Estimates, from a fitted model

# ML-estimated band gap [eV]; ML-estimated Debye temperature Θ_D [K]
BaBr1.9Cl0.1 is 6.52 176
Zn0.96Te0.85Ga0.04P0.15 is 1.77 237
Rb0.8K0.2Ba2P5O15 is 7.63 346
La0.1Ce1.9CoMoO6 is 0.78 399
MgMn3S4 (No. 31) is 2.97 331
Ce2TeS2 is 1.67 234
Te0.85S0.15 is 0.62 150
Zn3Sb1.94As0.06 is 0.51 215
TlFeSe0.8Te1.2 (No. 12) is 0.26 145
Sr3Ga2N4 is 2.41 389
As3BFe2O12 is 3.07 434
Gd0.75Sc1.25Se3 is 1.18 259
LaBTe3 is 1.12 175
PrV0.06P0.94O4 is 4.16 467
In0.16Ga0.84P is 2.25 410
Cu4FeGe1.61Pb0.39S7 is 1.52 300
InGaHgS4 is 2.60 220
Mn0.8Co0.2SbO2H is 2.22 282
CsAg1.8Cu0.2TeS6 is 1.94 173
Mo2P2O9 is 2.01 494
Sb1.8As0.2ZrS5 is 1.62 234
Ba3CdGa6Te13 is 1.48 168
Cs2LiSmF6 is 9.82 245
CsH3Se1.4S0.6O6 is 5.00 214